Within ML-r2SCAN+rVV10, monolayer MoSe2 on Cr(110) is found to have an unrelaxed W_sep of 1.64 J/m^2.

monolayer GaS on ZrC(100) was studied in ML-r2SCAN+rVV10, where its unrelaxed W_sep equals 0.50 J/m^2.

ML BiOBr/As(011̄2) was studied in ML-r2SCAN+rVV10, where its unrelaxed W_sep equals 0.27 J/m^2.

Within ML-r2SCAN+rVV10, monolayer MoSi2N4 on Pt(111) is found to have an unrelaxed W_sep of 0.55 J/m^2.

ML antimonene/Co(101̄0) was studied in ML-r2SCAN+rVV10, where its unrelaxed W_sep equals 2.33 J/m^2.

monolayer PdSe2 on VSe2 was studied in ML-r2SCAN+rVV10, where its unrelaxed W_sep equals 0.29 J/m^2.

monolayer GeSe on In(101) was studied in ML-r2SCAN+rVV10, where its unrelaxed W_sep equals 0.54 J/m^2.

Within ML-r2SCAN+rVV10, monolayer HfS2 on NiAl(110) is found to have an unrelaxed W_sep of 0.57 J/m^2.